At the ML-GW (G0W0@r2SCAN) level, tetragonal KTlWCl6 (I4/mmm, no. 139) shows a predicted bandgap of 1.80 eV. According to ML-QSGW, trigonal Ba7NaFeO12 (P-31m, no. 162) has a predicted bandgap of 3.68 eV. At the ML-HSE06 hybrid DFT level, orthorhombic Lu4O3F5 (Cmcm, no. 63) shows a predicted bandgap of 0.92 eV. According to ML-HSE06 hybrid DFT, NaCl-type palladium monocarbide has a predicted bandgap of 0.00 eV. At the ML-HSE06+D3 level, rhombohedral LaAg3Se3 (R-3, no. 148) shows a predicted bandgap of 1.82 eV. According to ML-HSE06 hybrid DFT, monoclinic lithium europium tetraphosphate (LiEuP4O12) (C2/c, no. 15) has a predicted bandgap of 3.74 eV. At the ML-HSE06 hybrid DFT level, monoclinic Nd2TiO5 (P2_1/c, no. 14) (remark: 4f levels left out) shows a predicted bandgap of 5.50 eV. According to ML-HSE06 hybrid DFT, triclinic BaInSb (P1, no. 1) has a predicted bandgap of 0.14 eV. According to ML-HSE06 hybrid DFT, ZrVSe2 (I-42d) has a predicted bandgap of 0.10 eV. According to ML-HSE06 hybrid DFT, orthorhombic TiAlCoSi2Mo (Pmmn, no. 59) has a predicted bandgap of 0.00 eV. According to ML-HSE06 hybrid DFT, orthorhombic CsAlH2 (Cmcm, no. 63) has a predicted bandgap of 1.35 eV. At the ML-HSEsol level, trigonal Ca7BeGe8W8O48 (P312, no. 149) shows a predicted bandgap of 4.54 eV. According to ML-HSE06 hybrid DFT, rhombohedral Na2Mg3Cl8 (R-3m, no. 166) has a predicted bandgap of 6.64 eV. According to ML-HSE06 hybrid DFT, monoclinic LaSbTe3 (P2_1/c, no. 14) has a predicted bandgap of 0.98 eV. According to ML-HSE06 hybrid DFT, triclinic NbAs4S10Cl5 (P-1, no. 2) has a predicted bandgap of 2.39 eV. According to ML-HSE06 hybrid DFT, SnSi2O5 (P-3m1) has a predicted bandgap of 3.95 eV. According to ML-HSE06 hybrid DFT, tetragonal PtSi2O6 (P4/mmm, no. 123) has a predicted bandgap of 2.76 eV. At the ML-HSE06 hybrid DFT level, CaMnZrC3 (P21/m) shows a predicted bandgap of 0.00 eV. At the ML-HSE06 hybrid DFT level, Li12PbBr7N5 (P-1) shows a predicted bandgap of 3.32 eV. At the ML-HSE06 hybrid DFT level, C3H8ClNO2 (P21/c) shows a predicted bandgap of 6.59 eV. According to ML-HSE06 hybrid DFT, orthorhombic palladium disulfide (PdS2) (Cmcm, no. 63) has a predicted bandgap of 0.10 eV. At the ML-HSE06 hybrid DFT level, tetragonal Cs2SrSnBr6 (P4/mmm, no. 123) shows a predicted bandgap of 1.51 eV. At the ML-HSE06 hybrid DFT level, monoclinic Lu3In3Br8Cl4 (P2/c, no. 13) shows a predicted bandgap of 4.11 eV. According to ML-HSE06 hybrid DFT, triclinic Ca5In3GaTe8S (P1, no. 1) has a predicted bandgap of 1.17 eV. According to ML-HSE06 hybrid DFT, rhombohedral Cr15Sb16WO88 (R3m, no. 160) has a predicted bandgap of 3.30 eV. At the ML-G0W0 with spin-orbit coupling level, cubic Li3Ag3P2 (P2_13, no. 198) shows a predicted bandgap of 0.88 eV. According to ML-HSE06 hybrid DFT, tetragonal Sr4Bi2Sb (I-42d, no. 122) has a predicted bandgap of 0.00 eV. At the ML-HSE06+D3 level, orthorhombic AlNHF (Pmn2_1, no. 31) shows a predicted bandgap of 5.85 eV. At the ML-HSE06 hybrid DFT level, monoclinic C13H14O7 (C2/c, no. 15) shows a predicted bandgap of 4.24 eV. At the ML-DD-RSH-CAM with spin-orbit coupling level, monoclinic Rb6Ce3Np3PbS13 (P2/m, no. 10) shows a predicted bandgap of 2.56 eV. At the ML-HSE06 hybrid DFT level, triclinic Na4PoO5 (P-1, no. 2) shows a predicted bandgap of 2.77 eV. According to ML-HSE06 hybrid DFT, K3Tl3Cu4Ag2Cl16 (C2/m) has a predicted bandgap of 0.73 eV.